Estimates for ideal, clean interfaces

According to ML-estimated r2SCAN+rVV10, the monoclinic Hf2Te(001)/cubic Laves phase ZrW2(100) interface has a work of separation per unit area of 2.5 J m⁻².
At the ML-estimated r2SCAN+rVV10 level, the cubic xenon(111)/cubic scandium nitride (100) interface shows a work of separation per unit area of 0.2 J m⁻².
At the ML-estimated r2SCAN+rVV10 level, the cubic zirconium dodecaboride (110)/half-Heusler ZrCoBi(110) interface (remark: this method failed a lab check: work of separation) shows a work of separation per unit area of 3.1 J m⁻².
At the ML-estimated r2SCAN+rVV10 level, I4/mmm TaNi2(112) on P63/mmc Ta2GaC(0001) shows a work of separation per unit area of 5.1 J m⁻².
According to ML-estimated r2SCAN+rVV10, the L12 NbIr3(100)/orthorhombic LiC(101) interface (remark: this method failed a lab check: work of separation) has a work of separation per unit area of 2.3 J m⁻².
According to ML-estimated r2SCAN+rVV10, I-4 Cu2ZnSnS4(100) on Fm-3m PrN(100) has a work of separation per unit area of 0.9 J m⁻².
According to ML-estimated r2SCAN+rVV10, the D88 pentatitanium trisilicide (0001)/trigonal tin disulfide (0001) interface (remark: this method failed a lab check: work of separation) has a work of separation per unit area of 3.9 J m⁻².
At the ML-estimated r2SCAN+rVV10 level, the rhombohedral molybdenum disulfide (0001)/rhombohedral aluminum fluoride (11-20) interface shows a work of separation per unit area of 0.2 J m⁻².
At the ML-estimated r2SCAN+rVV10 level, Pm-3m CsBr(110) on P4mm PbTiO3(100) shows a work of separation per unit area of 0.6 J m⁻².
According to ML-estimated r2SCAN+rVV10, Pm-3m SmRh(100) on F-43m GaN(110) (remark: this method failed a lab check: work of separation) has a work of separation per unit area of 2.8 J m⁻².
At the ML-estimated r2SCAN+rVV10 level, the hexagonal tungsten diboride (0001)/pyrite-type palladium diantimonide (111) interface shows a work of separation per unit area of 3.2 J m⁻².
At the ML-estimated r2SCAN+rVV10 level, the antiperovskite Ti3InN(111)/orthorhombic ruthenium diphosphide (001) interface (remark: this method failed a lab check: work of separation) shows a work of separation per unit area of 4.1 J m⁻².